Calculated results with some random noise added

approximate HSE06 hybrid DFT gives the N–Li complex (N_O–Li_i) in wurtzite zinc monoxide [P6_3mc] a binding energy E_b (neutral pair from neutral constituents, > 0 is attractive) of 1.79 eV. approximate HSE06 hybrid DFT predicts that the Al–vacancy complex (Al_Si–V_C) in 3C-carborundum [F-43m] has a (+1/0) thermodynamic transition level above the valence band edge of 2.39 eV. approximate HSE06 hybrid DFT gives the In–Zr complex (In_Ga–Zr_Ga) in beta-gallium sesquioxide [C2/m] a binding energy E_b ((In_Ga–Zr_Ga) (q = +1) from In_Ga (q = 0) + Zr_Ga (q = +1), > 0 is attractive) of 0.22 eV. approximate HSE06 hybrid DFT gives interstitial Pd (Pd_i) diffusion in disilicon dinitride oxide [Cmc2_1] (orthorhombic, q=+1, unpaired electrons: 1) a migration barrier height along [0 0 1] of 0.03 eV. approximate HSE06 hybrid DFT predicts that N on O's site next to N on O's site in rutile SnO2 [P42/mnm] has an acceptor ionization energy (0/-1) of 2.28 eV. approximate HSE06 hybrid DFT gives the Ge–Ta complex (Ge_Zr–Ta_Zr) in monoclinic zirconium(IV) oxide (remark: some electrons of Ge_Zr–Ta_Zr(-2) may be the host's own) a binding energy E_b ((Ge_Zr–Ta_Zr) (q = -2) from Ge_Zr (q = -2) + Ta_Zr (q = 0), > 0 is attractive) of -0.32 eV. approximate HSE06 hybrid DFT gives the Y–vacancy complex (Y_Zr–V_O) in hafnium zirconate [Pc] (ordered alloy phase) a binding energy E_b ((Y_Zr–V_O) (q = -3) from Y_Zr (q = -1) + V_O (q = -2), > 0 is attractive) of -0.52 eV. approximate HSE06 hybrid DFT gives the Sn–Cu complex (Sn_Hf–Cu_i) in monoclinic hafnium(IV) oxide [P2_1/c] (remark: some electrons of Sn_Hf–Cu_i(-3) may be the host's own; the host may rearrange around Sn_Hf–Cu_i(-3)) a (-1/-3) thermodynamic transition level above the valence band edge of 5.93 eV. approximate HSE06 hybrid DFT gives As on N's site next to interstitial Be in wurtzite GaN [P63mc] (remark: the host may rearrange around As_N–Be_i(0)) a binding energy E_b (n-type limit, E_F = E_c, > 0 is attractive) of 0.16 eV. approximate HSE06 hybrid DFT predicts that the C–O complex (C_Si–O_N) in beta-trisilicon tetranitride has a (+1/0) thermodynamic transition level above the valence band edge of 3.66 eV. approximate HSE06 hybrid DFT gives Zr migration by the interstitial mechanism in Al2O3 [C2/m] (θ-phase, charge +2) a migration barrier height along [0 0 1] of 1.61 eV. approximate HSE06 hybrid DFT predicts that the F–vacancy complex (F_O–V_Si) in alpha-quartz silicon(IV) oxide [P3_221] has a (-1/-2) thermodynamic transition level above the valence band edge of 4.52 eV. approximate HSE06 hybrid DFT gives the Te–H complex (Te_As–H_i) in zincblende gallium monoarsenide a (+2/0) thermodynamic transition level above the valence band edge of 0.12 eV. approximate HSE06 hybrid DFT gives the Zn–Zr complex (Zn_In–Zr_In) in bixbyite diindium trioxide (remark: the host may rearrange around Zn_In(+1)) a binding energy E_b (Fermi level at the host's own trapped hole's level, > 0 is attractive) of -0.23 eV. approximate HSE06 hybrid DFT predicts that C on Si's site next to a vacancy of Si in diamond cubic Si [Fd-3m] has a (+1/0) thermodynamic transition level above the valence band edge of 0.32 eV. approximate HSE06 hybrid DFT gives the vacancy–H complex (V_O–H_i) in cubic scandium sesquioxide (remark: the atom fills the vacancy) a binding energy E_b (E_F = E_v + E_g/2, > 0 is attractive) of 1.22 eV. approximate HSE06 hybrid DFT gives the Te–vacancy complex (Te_P–V_Ga) in 3C-gallium monophosphide (remark: v_Ga can rearrange into a lower defect) a binding energy E_b ((Te_P–V_Ga) (q = -1) from Te_P (q = +1) + V_Ga (q = -2), > 0 is attractive) of 1.25 eV. approximate r2SCAN meta-GGA gives Mo migration by the interstitial mechanism in ZnSe [F-43m] (zinc-blende, charge +3, unpaired electrons: 3) a migration energy (E_m) for three-dimensional transport of 1.24 eV. approximate HSE06 hybrid DFT predicts that C on N's site next to Ga on Al's site in wurtzite AlN [P63mc] has a binding energy E_b ((C_N–Ga_Al) (q = -1) from C_N (q = -1) + Ga_Al (q = 0), > 0 is attractive) of 0.44 eV. approximate HSE06 hybrid DFT predicts that migration of the S_N–V_N pair in boron nitride [P6_3/mmc] (hexagonal, q=+2) (remark: The guest and the vacancy have formal charges of one sign, so they may repel, and be kept together only by the definition; At the highest saddle the closed shell isn't the lowest electronic state) has a migration energy (E_m) for three-dimensional transport of 5.35 eV. approximate HSE06 hybrid DFT predicts that F on O's site next to Hf on La's site in hexagonal La2O3 [P-3m1] has a binding energy E_b ((F_O–Hf_La) (q = -2) from F_O (q = -1) + Hf_La (q = -1), > 0 is attractive) of 0.11 eV. approximate HSE06 hybrid DFT gives the Al–La complex (Al_Si–La_Zr) in zircon (ZrSiO4) a binding energy E_b (E_F = E_v + E_g/2, > 0 is attractive) of -0.42 eV. approximate HSE06 hybrid DFT gives the vacancy–H complex (V_O–H_i) in rutile germanium(IV) oxide (remark: the atom fills the vacancy; at or just beyond a band edge in HSE06) a (+1/-1) thermodynamic transition level above the valence band edge of 3.94 eV. approximate HSE06 hybrid DFT gives interstitial Ni (Ni_i) diffusion in titanium(IV) oxide [I4_1/amd] (anatase, q=+2, unpaired electrons: 2) a migration energy (E_m) for three-dimensional transport of 0.45 eV.